Machine-learning estimates:

Q: What does ML-r2SCAN meta-GGA give for CuAl5S8 (C2) (remark: without LO-TO splitting)?
A: The highest zone-center phonon is 486 cm-1.

Task: estimate the ML-r2SCAN0 result for Cs2PbF6 (No. 164).
Answer: electronic permittivity 2.17

Q: What does ML-r2SCAN with HSE06 band edges give for a chlorine dopant on an oxygen site in Nb3As3S4O8 (No. 164) (remark: further charges may be stable)?
A: The transition level above valence band (+1/0) is 1.06 eV.

Q: What does ML-r2SCAN+rVV10 give for Tl2PbCeSe4 (No. 10)?
A: The hole mass is 0.59 m_e.

Task: estimate the ML-r2SCAN+rVV10 result for SrInSiH (No. 156).
Answer: bulk modulus 49.5 GPa

Q: What does ML-r2SCAN+rVV10 give for Cs2SnBi (No. 164)?
A: The shear modulus is 6.1 GPa.

Task: estimate the ML-r2SCAN+U result for Cu2NdSc3O7 (P-1).
Answer: shear modulus 56 GPa

Task: estimate the ML-r2SCAN meta-GGA result for Fe5Co2Ni (P4/mmm).
Answer: formation energy -0.11 eV/atom

Task: estimate the ML-HSE06 hybrid DFT result for a lanthanum-on-tantalum antisite in LaTaO4 (No. 15) (remark: further charges may be stable).
Answer: transition level above valence band (0/-1) 1.08 eV

Q: What does ML-r2SCAN+rVV10 give for amorphous Zr22.6Ti5Ta3.3Al2.3O66.8 (remark: a learned potential made the glass)?
A: The Young's modulus is 134 GPa.

Task: estimate the ML-HSE06 + SOC result for a Zn0.25Cd0.75Se/In0.4375Al0.5625As0.375Sb0.625 heterostructure (substrate: InAs(001)) (remark: this method failed a lab check).
Answer: hole barrier from the first layer into the second -1.06 eV

Task: estimate the ML-r2SCAN+rVV10 with HSE06 band edges result for the TiC(100)/1L-MoSi2N4 junction (remark: this method failed a lab check).
Answer: electron barrier 0.77 eV

Task: estimate the ML model of the study of a defect (r2SCAN+rVV10, against HSE06's band edges) result for a fluorine vacancy defect in NaAgF4 (No. 36) (remark: further charges may be stable).
Answer: defect's formation energy in mid-gap, under the growth that favours it 0.69 eV

Q: What does an ML model of a learned potential give for amorphous gallium-arsenic-tellurium (20 at.% Ga, 12 at.% As and 68 at.% Te)?
A: The density is 5.35 g/cm³.

Q: What does ML-r2SCAN+U and HSE06 give for Fe3SeO6 (No. 148)?
A: The static dielectric constant is 17.1.

Q: What does ML-r2SCAN meta-GGA give for the (100) surface of Fe2CoRh (Pmma)?
A: The work function is 4.81 eV.

Task: estimate the ML-r2SCAN with HSE06 band edges result for a boron dopant on a silicon site in Si3N4 (No. 176) (remark: further charges may be stable).
Answer: transition level above valence band (0/-1) 0.89 eV

Task: estimate the ML-r2SCAN meta-GGA result for LaVO4 (No. 60) (at T = 300 K).
Answer: isotopically pure lattice thermal conductivity 2.65 W/(m K)

Q: What does ML-r2SCAN+rVV10 give for amorphous P16.4In9Si6.7O67.9 (remark: a learned potential made the glass)?
A: The Young's modulus is 59 GPa.

Q: What does ML-r2SCAN meta-GGA give for amorphous Si85Pd15 oxynitride with 83% N (remark: a learned potential made the glass)?
A: The static dielectric constant is 9.4.

Q: What does ML-r2SCAN meta-GGA give for Ni(OH)Cl (P-3m1)?
A: The electronic permittivity is 3.66.

Task: estimate the ML-r2SCAN meta-GGA result for Ra4SrF10 (No. 87).
Answer: bulk modulus 59 GPa

Q: What does ML-r2SCAN meta-GGA give for BaMgS2 (Pnma)?
A: The estimated band gap is 2.62 eV.

Q: What does ML-r2SCAN+rVV10 give for amorphous Al31.8Na13.6O54.5 (remark: a learned potential made the glass)?
A: The formation energy is -2.99 eV/atom.

Q: What does ML-r2SCAN+rVV10 give for KPb2Br5 (No. 140)?
A: The estimated band gap is 3.31 eV.

Q: What does an ML model of the study of adsorption in HSE06+D4 (starting from r2SCAN's structures) give for a (010) slab of La2Pd4Cu3 (No. 64)?
A: The adsorption energy of S by HSE06+D4 is -2.55 eV.

Q: What does ML-r2SCAN+U and HSE06 give for Sc2Mn(SO4)2(TeO3)2 (No. 2)?
A: The electronic permittivity is 3.18.

Task: estimate the ML-r2SCAN meta-GGA result for V4Mo3Pd (No. 123).
Answer: mean linear thermal expansion at 300 K 7.1 ppm/K

Task: estimate the ML-HSE06 hybrid DFT result for C7H8S3 (No. 186).
Answer: electronic permittivity 3.11

Task: estimate the ML-r2SCAN meta-GGA result for the (010) surface of LaTa2O6 (Pmma).
Answer: surface energy 1.15 J/m2

Task: estimate the ML-r2SCAN+rVV10 result for Rb6BeTe4 (No. 186).
Answer: hole mass 3.23 m_e

Task: estimate the ML-r2SCAN meta-GGA result for HfMnMo6 (No. 123).
Answer: bulk modulus 211 GPa